A fitted model's guesses (not calculations).

At the ML-DFT (r2SCAN) level, Nd3Mg2SnIr3Pt2 (Pmm2, no. 25) shows a plasma frequency of 3.22 eV.
At the ML-DFT (r2SCAN) level, SrMg5Zn3Ag4 (P-3m1, no. 164) shows a shear modulus of 22.8 GPa.
At the ML-r2SCAN+rVV10 with HSE06 band edges level, Ga2O3(010) (β-gallia type) with a V(110) overlayer shows an n-type Schottky barrier of 0.40 eV.
According to ML-r2SCAN with HSE06 band edges, a V3Rh/4H-SiC(000-1) Schottky junction (remark: this method failed a lab check) has an n-type Schottky barrier of 1.40 eV.
According to ML-DFT (r2SCAN), Ca4Ti5Po4O22 (C2/m, no. 12) has an ε(0) of 54.8.
At the ML-DFT (r2SCAN) level, a-B29Ti56W15 (remark: a learned potential made the glass) shows a formation energy per atom (E_form) of -0.20 eV/atom.
At the ML-DFT (r2SCAN) level, the (10-14) surface of Ho2GeAs (R-3m) shows a vacuum work function of 4.17 eV.
At the ML-hybrid DFT (HSE06) level, Sb_Ge in Na2ZnGeSe4 (I-4, no. 82) (remark: further charges may be stable) shows a donor level (0/+) above E_v of 1.53 eV.
According to ML-DFT (r2SCAN), the (010) surface of Rb2SiP2 (Ibam) has an ionization potential of 2.16 eV.
At the ML-DFT (r2SCAN) level, Rb4N9Se9 (P-1, no. 2) shows an electron effective mass m* of 3.5 m₀.
At the ML-hybrid DFT (HSE06) level, Cd_Ag in AgBi2Se3Cl (P21/m, no. 11) (remark: further charges may be stable) shows a donor level (0/+) above E_v of 1.10 eV.
At the ML-hybrid DFT (HSE06) level, Th2MnInS5 (Cmc21) shows a predicted VBM–CBM gap of 0.04 eV.